Estimates for ideal, clean interfaces

| Crystal | Method | Remark | Work of separation W$_{sep}$ [J/m2] |
|---|---|---|---|
| P4/mmm NbIr(101) on P-3m1 TiTe2(0001) | estimated r2SCAN+rVV10 | - | 1.6 |
| dihafnium silicide (101) on a cobalt disilicide (111) substrate | estimated r2SCAN+rVV10 | - | 3.59 |
| BaNb$_4$O$_6$(001) on a Nb$_3$B$_2$(100) substrate | estimated r2SCAN+rVV10 | - | 2.3 |
| nickel antimonide (10$\bar{1}$0) on a ZrRu(110) substrate | estimated r2SCAN+rVV10 | - | 2.68 |
| gallium arsenide (111)A on a thallium indium disulfide (0001) substrate | estimated r2SCAN+rVV10 | - | 0.32 |
| Ir$_3$Si(110) on a titanium dioxide (112) [I4$_1$/amd] substrate | estimated r2SCAN+rVV10 | this method failed a lab check: work of separation | 1.96 |
| gallium antimonide (100) on a Ba$_2$PdF$_6$(100) substrate | estimated r2SCAN+rVV10 | - | 0.94 |
| cuprous oxide (110) on a lutetium stannate (110) substrate | estimated r2SCAN+rVV10 | - | 1.29 |
| tungsten disilicide (101) on a nickel arsenide (10$\bar{1}$1) substrate | estimated r2SCAN+rVV10 | - | 2.6 |
| niobium monoxide (100) on a magnesium antimonate (100) substrate | estimated r2SCAN+rVV10 | this method failed a lab check: work of separation | 3.83 |
| yttrium monosilicide (111) on a scandium arsenide (100) substrate | estimated r2SCAN+rVV10 | - | 1.21 |
| hafnium(10$\bar{1}$1) on a BST50(100) [perovskite (110)] substrate | estimated r2SCAN+rVV10 | this method failed a lab check: work of separation | 2.78 |
| Ru$_5$Si$_3$(110) on a tin telluride (110) substrate | estimated r2SCAN+rVV10 | this method failed a lab check: work of separation | 2.28 |
| AuSn$_4$(010) on a Nb$_3$B$_4$(001) substrate | estimated r2SCAN+rVV10 | - | 2.61 |
| I4/mmm Gd2BiO2(103) on Pm-3m PdCu3(100) | estimated r2SCAN+rVV10 | - | 1.7 |
| Pnma NiGe(011) on Pnma TiSi(001) | estimated r2SCAN+rVV10 | - | 2.2 |
| dititanium nitride (210) on a potassium antimonide (10$\bar{1}$0) substrate | estimated r2SCAN+rVV10 | this method failed a lab check: work of separation | 0.98 |
| YCu$_5$(0001) on a TbHg(111) substrate | estimated r2SCAN+rVV10 | - | 2.74 |
| hafnium ditelluride (0001) on an aluminum carbide (0001) substrate | estimated r2SCAN+rVV10 | this method failed a lab check: work of separation | 0.42 |
| YCu$_5$(10$\bar{1}$0) on a Nb$_3$Au(100) substrate | estimated r2SCAN+rVV10 | - | 3.48 |
| P4/mmm CoPt(100) on I4/mmm Sr4P2O(001) | estimated r2SCAN+rVV10 | this method failed a lab check: work of separation | 1.88 |
| P-62m Pd2Si(11-21) on P63/mmc Ti3Al(10-10) | estimated r2SCAN+rVV10 | - | 3.86 |
| Sc(0001) on NbO(110) (niobium monoxide structure) | estimated r2SCAN+rVV10 | this method has passed no lab check, and failed one on pairs that react | 3.84 |
| dinickel germanide (100) on a tantalum disilicide (10$\bar{1}$1) substrate | estimated r2SCAN+rVV10 | - | 3.05 |